| crystal | space group | case | method | result |
|---|---|---|---|---|
| BiSbTe₃ | P2₁/m, #11 | at T = 300 K | ML-r2SCAN+rVV10 | monoisotopic lattice thermal conductivity 1.12 W/m-K |
| K₈LiFePtPb₂O₁₂ | Imma, #74 | at T = 300 K | ML-r2SCAN+U | monoisotopic lattice thermal conductivity 1.84 W/m-K |
| Ca₂GaO₂N | R3m, #160 | temperature: 300 | ML-r²SCAN | lattice contribution to the thermal conductivity at 300 K (directional average, single isotope per element, r2SCAN + BTE) 12.9 W/m-K |
| Ga₄Bi₃SbO₁₃ | P3̄c1, #165 | at T = 300 K | ML-r2SCAN+U | monoisotopic lattice thermal conductivity 2.18 W/m-K |
| ZnIr₂S₄ | Fd3̄m, #227 | at T = 300 K | ML-r²SCAN | monoisotopic lattice thermal conductivity 32.2 W/m-K |
| Ba₃Lu₂Mg₂Zn₃O₁₁ | F4̄3m, #216 | temperature: 300 | ML-r²SCAN | lattice contribution to the thermal conductivity at 300 K (directional average, single isotope per element, r2SCAN + BTE) 2.46 W/m-K |
| Mg₄GeS₆ | Cc, #9 | at T = 300 K | ML-r2SCAN+rVV10 | monoisotopic lattice thermal conductivity 1.56 W/m-K |
| DyYTeO₂ | P6̄, #174 | at T = 300 K | ML-r²SCAN | monoisotopic lattice thermal conductivity 6.3 W/m-K |
| SrCaTePt | Pnna | temperature: 300 | ML-r²SCAN | lattice contribution to the thermal conductivity at 300 K (directional average, single isotope per element, r2SCAN + BTE) 1.38 W/m-K |
| BaSrTe₈O₁₈ | C2/c, #15 | at T = 300 K | ML-r2SCAN+U | monoisotopic lattice thermal conductivity 1.01 W/m-K |
| K₃RbBa₄Cr₄S₁₆ | I4mm, #107 | at T = 300 K | ML-r2SCAN+rVV10 | monoisotopic lattice thermal conductivity 0.56 W/m-K |
| Cr₂MnO₅ | P3, #143 | at T = 300 K | ML-r2SCAN+U | monoisotopic lattice thermal conductivity 23.7 W/m-K |
| PdCr2O8 | C2/m | at 300 K | ML-r2SCAN+rVV10 | monoisotopic lattice thermal conductivity 4.0 W/m-K |
| Zn2SiS4 | I-42m | - | ML-r²SCAN | lattice contribution to the thermal conductivity at 300 K (directional average, single isotope per element, r2SCAN + BTE) 13.1 W/m-K |
| Li₃Sr₂TaN₄ | Pnnm, #58 | at T = 300 K | ML-r²SCAN | monoisotopic lattice thermal conductivity 2.66 W/m-K |
| SrCd₅O₆ | C2/m, #12 | at T = 300 K | ML-r²SCAN | monoisotopic lattice thermal conductivity 4.5 W/m-K |